ML-hybrid DFT (HSE06) predicts that a germanium-for-arsenic substitution (Ge(As)) in SnMgAsP (#24) (remark: further charges may be stable) has a (+/0) defect level above the top of the valence band of 0.2 eV.
ML-r2SCAN+rVV10 predicts that BaMgF4 (010) (Cmc21)/Sr2SnS4 (010) (Ama2), lattice match 2 (remark: this method failed a lab check) has an ideal work of separation of 0.6 J/m^2.
ML-DFT (r2SCAN) predicts that a (100)-oriented surface of Hf7NaN8 (#225) has a surface energy of 1.5 J/m^2.
ML-DFT (r2SCAN) gives the In–Zn antisite pair in InZn2 (#194) (charge: 0) an energy required to interchange two atoms on nearby lattice sites of 0.2 eV.
ML-r2SCAN+rVV10 with HSE06 band edges predicts that Sn (100) in contact with Hf-terminated SrHfO3 (010) has a φBn of 2.3 eV.
ML-hybrid DFT (HSE06) gives OsK2Cs3O6 (#12) an estimated band gap of 1.2 eV.
ML-DFT (r2SCAN) predicts that amorphous Co72Fe8Y20 (remark: a learned potential made the glass) has a density ρ of 7.3 g cm⁻³.
ML-r2SCAN+rVV10 with HSE06 band edges predicts that a BaB2Se6 (001) (Cmce)/ScAlN2 (110) (Pmc21) [wurtzite (10-10)] junction has a valence band lineup (BaB2Se6 measured from ScAlN2) of -0.1 eV.